At the ML-HSE06 + SOC level, Si0.5Ge0.5/Zn0.1875Mg0.8125S on a (001) Si0.75Ge0.25 substrate (remark: this method failed a lab check) shows a barrier height for electrons going from Si0.5Ge0.5 to Zn0.1875Mg0.8125S of 0.33 eV.
According to ML-HSE06, the point defect V_Pt in PtN2Se2 (space group C2/m, monoclinic) (remark: further charges may be stable) has a (−1/0) acceptor level above the valence band of 1.48 eV.
According to ML-HSE06, the point defect V_Mg in CdMg2GeTe2Se2 (space group Fmm2, orthorhombic) (remark: further charges may be stable) has a (−1/0) acceptor level above the valence band of 0.25 eV.
At the ML-r2SCANh level, Th3AlN5 (space group Pmn21, orthorhombic) shows an ε∞ of 7.25.
At the ML-r2SCAN+rVV10 level, ScAlSiPb2O9 (space group P1, triclinic) shows an electron band mass of 0.42 mₑ.
At the ML-r2SCAN level, BaPtP2O8 (space group C2/m, monoclinic) shows a static dielectric constant ε0 of 9.3.
According to ML-r2SCAN, PtPdBiO6 (space group P-31c, trigonal) has a plasma energy of 1.78 eV.
According to ML-r2SCAN, SnGeMoO6 (space group P42nm, tetragonal) has a static dielectric constant ε0 of 17.4.
According to ML-r2SCAN+rVV10, Sm3MnAlS7 (space group P63) has a bulk modulus B0 of 68 GPa.
At the ML-r2SCAN+rVV10 level, P42/mnm MgF2 (100)/P213 RuSi (110) (remark: this method failed a lab check) shows a separation work of 0.53 J m-2.
According to ML-r2SCAN, amorphous Sb52Ta32Sr16 oxynitride with 40% N (remark: a learned potential made the glass) has a predicted Eg (with band tails) of 2.29 eV.
According to ML-r2SCAN, an Y7Co5Rb(011) slab (space group Imm2, orthorhombic) has a r²SCAN adsorption energy of CO of -2.71 eV.